Rb3Y2(AsO4)3 (space group C2) | ML-HSE06 with spin-orbit coupling | predicted band gap Eg: 5.76 eV
AlMgScSe4 (space group #15), (20-1) surface plane, from the bulk band edges | ML-DFT-HSE06 | ionization energy: 5.89 eV
lithium formate monohydrate (CH3LiO3) | ML-r²SCAN+rVV10 | electron band mass: 4.5 m_0
Fr3Li9Ir3Os2O11 (space group P3m1) | ML-DFT-r2SCAN | unscreened plasma frequency: 1.52 eV
Ga3N4Y (space group #29) | ML-DFT-r2SCAN | E_form: -0.83 eV per atom
LaCuO2(01-12) with a TiCoSb(100) overlayer | ML-r²SCAN+rVV10 with HSE06 band edges | valence-band offset (TiCoSb minus LaCuO2): 1.66 eV
HfMg2Sn (space group #132) | ML-r²SCAN+rVV10 | E_form: -0.15 eV per atom
Ca5Au2/InGaP2(110) | ML-DFT-r2SCAN | energy per unit interface area: -1.14 J/m2
As3Ga2In (space group #9) | ML-r²SCAN+rVV10, quasi-harmonic to first order | αV/3 at 300 K (r2SCAN): 5.8 10⁻⁶/K
MgO2H2(0001)/In(110) interface, lattice match 2 | ML-r²SCAN+rVV10 (remark: this method failed a lab check) | interface separation energy: 0.28 J/m2
BiSi3 electrode on a-ZrO2 | ML-DFT-r2SCAN (remark: a learned potential made the glass) | rigid work of separation: 1.11 J/m2
amorphous As94Sc6 oxide | ML-DFT-r2SCAN (remark: a learned potential made the glass) | energy of formation (E_form): -1.87 eV per atom